Formula  Theory  Remark  Work of adhesion (W<sub>ad</sub>) [J/m^2]
2L-SrThI<sub>6</sub>  ML-r2SCAN+rVV10  this method failed a lab check  0.27
2L-FeTe  ML-r2SCAN+rVV10  this method failed a lab check  0.32
bilayer black Se  ML-r2SCAN+rVV10  this method failed a lab check  0.30
bilayer CuBiP<sub>2</sub>O<sub>6</sub> (space group 148)  ML-r2SCAN+rVV10  this method failed a lab check  0.36
2L-TlOBr<sub>2</sub>  ML-r2SCAN+rVV10  this method failed a lab check  0.24
2L-MoNCl<sub>3</sub>  ML-r2SCAN+rVV10  this method failed a lab check  0.16
bilayer NiBr2  ML-r2SCAN+rVV10  this method failed a lab check  0.22
2L-CrSeBr  ML-r2SCAN+rVV10  this method failed a lab check  0.24
2L-Sr<sub>3</sub>Fe<sub>2</sub>O<sub>5</sub>I<sub>2</sub>  ML-r2SCAN+rVV10  this method failed a lab check  0.29
bilayer GeF4  ML-r2SCAN+rVV10  this method failed a lab check  0.32
2L-IrPdSe<sub>4</sub>  ML-r2SCAN+rVV10  this method failed a lab check  0.58
2L-CdCl<sub>2</sub>  ML-r2SCAN+rVV10  this method failed a lab check  0.18